Values estimated by a neural network for known or invented materials.

When W$_{4}$VInMg$_{2}$ in #123 is calculated with ML-r2SCAN, the B$_{0}$ is 161 GPa.

We ran ML-r2SCAN on the MgAl$_{2}$GeO$_{6}$(0001) surface in #148 (from the bulk band edges) and found that its IP is 5.84 eV.

We ran ML-r2SCAN+rVV10 with HSE06 band edges on the YPt$_{2}$(111)/potassium hydride (100) contact (remark: this method failed a lab check) and found that its Schottky barrier to the conduction band is 0.73 eV.

When the (001) surface of Ba3CaAgAsS10 in C2 is calculated with ML-r2SCAN+rVV10, the IP is 4.81 eV.

When melt-quenched amorphous Ga$_{7}$Ge$_{7}$Se$_{86}$ is calculated with ML-r2SCAN with HSE06's shift (remark: a learned potential made the glass; this method failed a lab check), the predicted optical band gap E$_{g}$ from the Tauc plot is 1.48 eV.

We ran ML-HSE06 on Ga$_{3}$CuBr$_{3}$O$_{4}$ in #5 and found that its predicted E$_{gap}$ is 2.95 eV.

We ran ML-r2SCAN on RhAs in Fm-3m and found that its B$_{0}$ is 174 GPa.

When the Hf–Th exchange defect in HfThO$_{4}$ in #65 (charge: 0) is calculated with ML-r2SCAN, the formation energy of a close antisite pair is 0.36 eV.

We ran ML-r2SCAN on the vanadium aluminum carbide/AlGaN$_{2}$(000$\bar{1}$) interface and found that its interface energy per unit area is -0.30 J/m².

When the In$_{0.4375}$Al$_{0.3125}$Ga$_{0.25}$P–In$_{0.4375}$Al$_{0.25}$Ga$_{0.3125}$P heterointerface on a (001) Al$_{0.0625}$Ga$_{0.9375}$As substrate is calculated with ML-HSE06 + spin-orbit coupling (remark: this method failed a lab check), the conduction-band offset (In$_{0.4375}$Al$_{0.25}$Ga$_{0.3125}$P minus In$_{0.4375}$Al$_{0.3125}$Ga$_{0.25}$P) is 0.05 eV.

When Tl$_{3}$(SiO$_{4}$)$_{2}$ in #14 is calculated with ML-r2SCAN+U (remark: without LO-TO splitting), the highest Γ-point phonon frequency is 1005 cm⁻¹.

When the (100) surface of Hf7TiO16 in Fm-3m (from the bulk band edges) is calculated with ML-HSE06, the IP is 7.00 eV.

When LaGaO3/La0.5Bi0.5ScO3 on GdScO3(001) is calculated with an ML model of a dielectric-dependent hybrid + spin-orbit coupling (remark: this method failed a lab check), the conduction-band offset (La$_{0.5}$Bi$_{0.5}$ScO$_{3}$ minus LaGaO$_{3}$) is -0.88 eV.

When TbTi7AlNi7 in P-62m is calculated with ML-r2SCAN (remark: 4f levels left out), the predicted E$_{gap}$ is 0.00 eV.

We ran ML-r2SCAN+rVV10 on the (110) surface of PaMn3C in Pm-3m and found that its surface energy σ is 2.14 J/m².

We ran ML-r2SCAN on Cs$_{2}$CeAgAsRh$_{2}$ in #74 and found that its predicted E$_{gap}$ is 0.00 eV.

We ran ML-HSE06 on the (20-1) surface of LiYAs2O7 in C2 (from the bulk band edges) and found that its IP is 9.37 eV.

We ran ML-r2SCAN on Ti18Si3Sn2Ge in R3m and found that its heat of formation is -0.42 eV/atom.

When a film of Cu$_{3}$Ca on amorphous hafnium oxide is calculated with ML-r2SCAN (remark: a learned potential made the glass; this method failed a lab check), the EWF is 3.37 eV.

We ran ML-HSE06 on a vacancy on the In sublattice (V$_\text{In}$) in In$_{4}$HfRu(BO$_{3}$)$_{6}$ in #2 (remark: further charges may be stable) and found that its acceptor level (0/-) above E$_{v}$ is 0.69 eV.

We ran an ML model of the study of a defect (r2SCAN, against HSE06's band edges) on Ir on Te's site in AgCdGaTe3 in I-42d (remark: further charges may be stable) and found that its defect formation energy (DFE) with E$_{F}$ at the center of the band gap, under defect-favoring growth conditions is 2.91 eV.

When the La$_{4}$TiN$_{5}$(310) surface in #87 is calculated with ML-PBEsol, the work function is 1.93 eV.

We ran ML-r2SCAN+rVV10 on Ba3Sr4CaTe4Pb2 in Ibam and found that its predicted E$_{gap}$ is 0.39 eV.

When Li$_{12}$La$_{3}$As$_{7}$ in #1 (temperature: 300) is calculated with ML-r2SCAN, the lattice contribution to the thermal conductivity at 300 K (directional average, single isotope per element, r2SCAN + BTE) is 1.60 W m⁻¹ K⁻¹.

We ran ML-r2SCAN on the Cs$_{6}$Hg$_{3}$Ge$_{3}$Bi$_{2}$Pd$_{3}$S$_{18}$(211) surface in #2 (from the bulk band edges) and found that its IP is 5.05 eV.

We ran ML-r2SCAN+rVV10 with HSE06 band edges on antimony(0001) in contact with baddeleyite-type zirconia($\bar{1}$11) and found that its Schottky barrier to the conduction band is 1.68 eV.

When a film of crystalline trinickel aluminide on amorphous zirconia is calculated with ML-r2SCAN (remark: a learned potential made the glass; this method failed a lab check), the EWF is 4.25 eV.

We ran ML-r2SCAN+rVV10 on Rb$_{5}$H$_{5}$Se$_{3}$S$_{2}$ in #87 and found that its B$_{0}$ is 16.2 GPa.

We ran ML-r2SCAN on Ge4Sb in R-3m and found that its intrinsic resistivity at 300 K is 34.1 micro-ohm cm.

We ran ML-r2SCAN+rVV10 with HSE06 band edges on Fd-3m La2Hf2O7(110) on Pnma SnS(100) and found that its valence-band offset (La$_{2}$Hf$_{2}$O$_{7}$ minus SnS) is -2.76 eV.

When chromium(110) in contact with Ti-terminated Ti$_{2}$SC(0001) is calculated with ML-r2SCAN+rVV10 (remark: this method failed a lab check), the work of separation is 4.31 J/m².

We ran ML-r2SCAN+rVV10 on a gold(100)/calcium cyanamide (11$\bar{2}$0) stack (remark: this method failed a lab check) and found that its work of separation is 0.80 J/m².